| Compound | Symmetry | Method | Result |
|---|---|---|---|
| rhombohedral ZnAlBiTe | R3m | ML-r2SCAN | vibrational free energy (1000 K) -461 meV/atom |
| orthorhombic Mg3ZrO5 | Pbcm | ML-r²SCAN+rVV10 | density 4.30 g/cm³ |
| orthorhombic Tm2MgSn2Sb2 | Cmcm | ML-r2SCAN | formation energy with spin-orbit coupling -0.69 eV/atom |
| orthorhombic Si2RhS4 | Imma | ML-r2SCAN | mean phonon frequency 278 cm-1 |
| orthorhombic Sr2MnIn2 | Immm | ML-r2SCAN | resistivity times mean free path 33.3 ×10⁻¹⁶ Ω m² |
| monoclinic Sr6Y2SbP3Pd | Pm | ML-r2SCAN | elastic constant (C13) 26 GPa |
| orthorhombic Hf2Ni3B6 | Cmmm | ML-r2SCAN | least unscreened plasma energy over polarisations 2.74 eV |
| monoclinic NaTbSi2O6 | P2 | ML-r2SCAN | electron polaron mass 0.79 m_e |
| orthorhombic RuW23N48 | C222 | ML-r2SCAN | distance to the next valence band of its spin 0.037 eV |
| hexagonal CaOs6Si4 | P-6m2 | ML-r2SCAN | vibrational free energy (600 K) -117 meV/atom |
| orthorhombic La3NbO4Se3 | Pna2_1 | ML-r²SCAN+SOC | valence spin splitting 0.18 meV |
| tetragonal LaY5Ag4 | P4/mmm | ML-r2SCAN | longitudinal sound speed 3.80 km/s |